ML-r2SCAN+rVV10 predicts that 1L-MoSe2 in contact with ZrSiS has a rigid work of separation of 0.30 J m-2.

ML-r2SCAN+rVV10 predicts that 1L-GaS in contact with VSe2 has a rigid work of separation of 0.26 J m-2.

ML-r2SCAN+rVV10 predicts that 1L-MoS2 in contact with Y(10-10) has a rigid work of separation of 2.28 J m-2.

ML-r2SCAN+rVV10 gives monolayer TiS3 on VSe2 a rigid work of separation of 0.31 J m-2.

ML-r2SCAN+rVV10 gives 1L-PtTe2 in contact with Pt(111) a rigid work of separation of 1.79 J m-2.

ML-r2SCAN+rVV10 gives monolayer arsenene on Pd(111) a rigid work of separation of 2.00 J m-2.

ML-r2SCAN+rVV10 predicts that 1L-PdS2 in contact with ZrC(100) has a rigid work of separation of 0.81 J m-2.

ML-r2SCAN+rVV10 gives 1L-BiOCl in contact with NbS2 a rigid work of separation of 0.22 J m-2.

ML-r2SCAN+rVV10 gives monolayer BiOBr on Al(110) a rigid work of separation of 0.31 J m-2.

ML-r2SCAN+rVV10 gives 1L-GaTe in contact with Ga(010) a rigid work of separation of 0.41 J m-2.

ML-r2SCAN+rVV10 gives monolayer TiS3 on Co(0001) a rigid work of separation of 2.47 J m-2.

ML-r2SCAN+rVV10 predicts that 1L-α-In2Se3 (tetrahedral In down) in contact with VSe2 has a rigid work of separation of 0.24 J m-2.

ML-r2SCAN+rVV10 gives 1L-GaS in contact with Ta(110) a rigid work of separation of 4.96 J m-2.

ML-r2SCAN+rVV10 gives 1L-HfSe2 in contact with Ni(111) a rigid work of separation of 1.13 J m-2.

ML-r2SCAN+rVV10 predicts that monolayer PtS2 on Al(110) has a rigid work of separation of 1.01 J m-2.

ML-r2SCAN+rVV10 gives 1L-SnSe2 in contact with HfN(100) a rigid work of separation of 2.98 J m-2.